Learned estimates of DFT results for materials that may not exist (not simulated directly)

Formula; Space group; Case; Theory; Remark; Result
AgNbO₃/BaTi₀.₅Zr₀.₅O₃, strained to SrTiO₃ (001); -; -; an ML model of a dielectric-dependent hybrid+SOC; this method failed a lab check; CBM of the second layer relative to the first layer 1.07 eV
MgTa on an a-ZrO₂ substrate; -; -; ML-r²SCAN; a learned potential made the glass; W_sep (unrelaxed) 2.10 J/m²
FeIn₂ (001); P-1; -; ML-r²SCAN; -; work function Φ 4.11 eV
BaTi₀.₅Hf₀.₅O₃/Ba₀.₅Sr₀.₅Zr₀.₅Sn₀.₅O₃, strained to BaSnO₃ (001); -; -; an ML model of a dielectric-dependent hybrid+SOC; this method failed a lab check; VBM of the first layer relative to the second layer 0.54 eV
W₅Si₃(110)/ZnWO₄(010); -; -; ML-r2SCAN+rVV10 with HSE06 band edges; this method failed a lab check; Schottky barrier to the conduction band 0.37 eV
F₅HgSr; C2/c; -; ML-r²SCAN; -; hole effective mass mp* 5.1 m₀
Ba4HfTi3O12; I4mm; -; ML-r2SCAN, quasi-harmonic to first order; -; mean linear thermal expansion coefficient at 300 K from r2SCAN 9.8 10⁻⁶/K
Ag₇MgMnSr₃; P4mm; -; ML-r²SCAN; -; free-carrier plasma frequency 4.02 eV
CoGe₂Ti₂; P4/mbm; -; ML-r²SCAN; -; shear modulus 92 GPa
LiCl; Fm-3m; interstitial Li; ML-r2SCAN+rVV10 with HSE06 band edges; further charges may be stable; (+/0) level relative to the valence band maximum 7.06 eV
Al₀.₃₇₅In₀.₆₂₅P/Ga₀.₃₇₅Al₀.₆₂₅As, strained to GaAs (001); -; -; ML-HSE06+SOC; this method failed a lab check; VBM of the first layer relative to the second layer -0.28 eV
Hg0.5Zn0.375Mg0.125S/AlAs0.8125P0.1875 on Ge(110); -; -; ML-HSE06+SOC; this method failed a lab check; VBM of the first layer relative to the second layer -0.64 eV
AgC₂S₆Sc; P6₃/m; -; ML-r²SCAN; -; compression modulus 22.1 GPa
Lu₅Si₃/GaP(110) Schottky contact; -; -; ML-r2SCAN with HSE06 band edges; this method failed a lab check; Schottky barrier to the conduction band 1.02 eV
monolayer WSSe (Se side down) on Os(0001); -; -; ML-r2SCAN+rVV10; -; Wad (unrelaxed) 1.15 J/m²
BaO₅SnSr₂; Immm; -; ML-HSE06; -; predicted bandgap energy 4.28 eV
Cd(0001)–Sb₂O₃(100) interface; -; -; ML-r2SCAN+rVV10 with HSE06 band edges; -; Schottky barrier to the conduction band 0.96 eV
NiTe₂/single-layer PtTe₂ contact; -; -; ML-r2SCAN+rVV10; -; Wad (unrelaxed) 0.40 J/m²
F₆LiNaTc; P-31c; -; ML-r²SCAN; -; heat of formation -2.81 eV atom⁻¹
Ti3W2O12; Pbcn; -; ML-r2SCANh; -; high-frequency dielectric constant 4.24
CrDy₃S₇Zn; P6₃; -; ML-r²SCAN; -; hole effective mass mp* 1.27 m₀
amorphous Si62W32P6 oxide; -; -; ML-r2SCAN+rVV10; a learned potential made the glass; material density 3.49 g/cm³
HgI₂(001) grown on Sr₂Nb₂O₇(010); -; -; ML-r2SCAN+rVV10; this method failed a lab check; separation work 0.27 J/m²
NaSr3BSb2Se2; P21/c; neutral Se vacancy, Se-rich; ML-r2SCAN+rVV10; -; E_form 5.28 eV